formula	symmetry	case	functional	remark	result
NaNpO2(CO3)	No. 31	-	ML-r2SCAN meta-GGA	-	maximum phonon frequency 1603 cm-1
Ba8MgNb4GeO21	P-1	-	ML-r2SCAN meta-GGA	-	strongest IR peak position 243 cm-1
Cu3NbSe3S	R3m	-	ML-r2SCAN meta-GGA	-	electron density-of-states effective mass 2.42 m_0
ZrNi2GeC	No. 123	-	ML-r2SCAN meta-GGA	-	density of states at the Fermi energy 0.469 per eV per atom
SbO2	No. 11	-	ML-r2SCAN+rVV10 shifted to the HSE06 gap	-	V-number 20.5
Li5H13Cl3O5	No. 4	-	ML-r2SCAN + SOC	-	spin-orbit-induced spin splitting in the valence band 0.01 meV
Ti4C2PSe	No. 187	-	ML-r2SCAN meta-GGA	-	interband contribution to ε2 at 1.25 eV 26.2
Rb4Pu2FeBiO12	P-1	-	ML-r2SCAN+U shifted to the HSE06 gap	-	estimated absorption edge offset above Eg 0.123 eV
GdPt2Si	No. 51	-	ML-r2SCAN meta-GGA	-	energy by which FM order is favored over the best competing order -2 meV per magnetic atom
MgCa7O8	No. 156	point defect Ni_Ca, in the growth limit that most favours this defect	ML-r2SCAN with HSE06 band edges	further charges may be stable	formation energy in the 0 charge state with the Fermi level at the valence band maximum 1.05 eV
TaAl6Ga2Ag26	No. 139	-	ML-r2SCAN meta-GGA	-	interband contribution to ε2 at 1 eV 46.8
non-crystalline 54.5SnO2–21.2In2O3–24.2GeO2 (mol%)	-	-	ML-r2SCAN+rVV10	a learned potential made the glass	average distance between bonded atoms 2.059 Å